# Values estimated by a neural network for possibly hypothetical materials (not simulated directly)

When C₁₂H₁₉HgCl₂N₂ (P1̄) is calculated with ML-r2SCAN+rVV10 shifted to the HSE06 gap, the efficiency of an ideal solar cell 0.5 μm thick by direct absorption is 0.0 %.

When SrCaBeAs2 (Cmc21) is calculated with ML-r2SCAN+rVV10 shifted to the HSE06 gap, the efficiency of an ideal solar cell 0.5 μm thick by direct absorption is 17.9 %.

We ran ML-r2SCAN+rVV10 shifted to the HSE06 gap on LiAuCl₄ (C2/c) and found that its efficiency of an ideal solar cell 0.5 μm thick by direct absorption is 3.6 %.

When ZnPdPb₂Cl₆F₆ (Immm) is calculated with ML-r2SCAN+U shifted to the HSE06 gap, the efficiency of an ideal solar cell 0.5 μm thick by direct absorption is 7.1 %.

We ran ML-r2SCAN+rVV10 shifted to the HSE06 gap on C₁₂H₁₂AlCl₂N (P2₁) and found that its efficiency of an ideal solar cell 0.5 μm thick by direct absorption is 0.2 %.

When TlHgIrF₆ (P312) is calculated with ML-r2SCAN+rVV10 shifted to the HSE06 gap, the efficiency of an ideal solar cell 0.5 μm thick by direct absorption is 12.9 %.

We ran ML-r2SCAN+U+rVV10 shifted to the HSE06 gap on Fe2MgBr8 (Cm) and found that its efficiency of an ideal solar cell 0.5 μm thick by direct absorption is 9.7 %.

We ran ML-r2SCAN+rVV10 shifted to the HSE06 gap on AgGa₂SbS₂ (P31m) and found that its efficiency of an ideal solar cell 0.5 μm thick by direct absorption is 22.6 %.

When SrSnGe3O9 (Cm) is calculated with ML-r2SCAN shifted to the HSE06 gap, the efficiency of an ideal solar cell 0.5 μm thick by direct absorption is 0.0 %.

When Os2Br3Cl4F9 (Pm) is calculated with ML-r2SCAN+rVV10 shifted to the HSE06 gap, the efficiency of an ideal solar cell 0.5 μm thick by direct absorption is 18.1 %.

When N₈H₈Cl₂O₂ (I4₁md) is calculated with ML-r2SCAN+rVV10 shifted to the HSE06 gap, the efficiency of an ideal solar cell 0.5 μm thick by direct absorption is 0.0 %.

When ordered RbMg₀.₅Cd₀.₅I₁.₅Cl₁.₅ (P6₃/mmc) is calculated with ML-r2SCAN+rVV10 shifted to the HSE06 gap, the efficiency of an ideal solar cell 0.5 μm thick by direct absorption is 0.3 %.

We ran ML-r2SCAN+U shifted to the HSE06 gap on LaNiO₂(O₂) (P1̄) and found that its efficiency of an ideal solar cell 0.5 μm thick by direct absorption is 6.6 %.

When CdRh₆Br₄Cl₆ (P1̄) is calculated with ML-r2SCAN+rVV10 shifted to the HSE06 gap, the efficiency of an ideal solar cell 0.5 μm thick by direct absorption is 23.0 %.

We ran ML-r2SCAN+U shifted to the HSE06 gap on SnMnF4 (P1) and found that its efficiency of an ideal solar cell 0.5 μm thick by direct absorption is 0.0 %.

We ran ML-r2SCAN+rVV10 shifted to the HSE06 gap on Ba₈RhP₃Cl₄ (I4̄) and found that its efficiency of an ideal solar cell 0.5 μm thick by direct absorption is 22.3 %.